NiBeP (F-43m, cubic) by ML-r²SCAN -> Pugh ratio (K/G) 2.39
Zr4Fe3Zn16 (P4/mmm, tetragonal) by ML-r²SCAN -> Pugh ratio (K/G) 2.18
Mg5Re2C7 (Cmmm) by ML-r²SCAN -> Pugh ratio (K/G) 1.71
Ba3Ni3Ga8 (Immm, orthorhombic) by ML-r²SCAN -> Pugh ratio (K/G) 1.65
YNi(SO4)(OH)3 (Pnma, orthorhombic) by ML-r2SCAN+U -> Pugh ratio (K/G) 1.92
Ba2Pd4InSn3 (P-4m2, tetragonal) by ML-r²SCAN -> Pugh ratio (K/G) 4.23
Ti2Al2Fe4Si (I-43m, cubic) by ML-r²SCAN -> Pugh ratio (K/G) 1.72
CaLa2Y2Cu12Pd2 (C2/m, monoclinic) by ML-r²SCAN -> Pugh ratio (K/G) 3.21
Ti6Tc5Si (Pmmn, orthorhombic) by ML-r²SCAN -> Pugh ratio (K/G) 2.39
Ti2Ga2B2IrPd16 (Cmcm, orthorhombic) by ML-r²SCAN -> Pugh ratio (K/G) 2.99
CaZr3N4 (P63/mmc) by ML-r²SCAN -> Pugh ratio (K/G) 1.46
Sc4IrS3 (I4/mmm, tetragonal) by ML-r2SCAN+rVV10 -> Pugh ratio (K/G) 1.89
Ti6Al2P (P-62m, hexagonal) by ML-r²SCAN -> Pugh ratio (K/G) 1.75
K2ScCrS4 (P2/m, monoclinic) by ML-r²SCAN -> Pugh ratio (K/G) 1.52
Al2CrMoO10 (R-3c, rhombohedral) by ML-r2SCAN+U+rVV10 -> Pugh ratio (K/G) 1.78
BaSrBiInO6 (P42/nnm, tetragonal) by ML-r²SCAN -> Pugh ratio (K/G) 1.96
Nd2B5 (C2/c, monoclinic) by ML-r²SCAN -> Pugh ratio (K/G) 1.62
La3In2 (C2/c, monoclinic) by ML-r²SCAN -> Pugh ratio (K/G) 2.22
Ca2Te3Co2 (C2/m) by ML-r²SCAN -> Pugh ratio (K/G) 1.79
Ba3Ca4Mg2In4As10 (Cmc21, orthorhombic) by ML-r2SCAN+rVV10 -> Pugh ratio (K/G) 1.62
HfRuPtSn (F-43m, cubic) by ML-r²SCAN -> Pugh ratio (K/G) 4.52
SrRhCd2 (Cmcm, orthorhombic) by ML-r²SCAN -> Pugh ratio (K/G) 2.51
TiTaGe2Ga2Al2 (P-4m2) by ML-r²SCAN -> Pugh ratio (K/G) 1.64
Ca2ZrNbO6 (Fm-3m, cubic) by ML-r²SCAN -> Pugh ratio (K/G) 2.17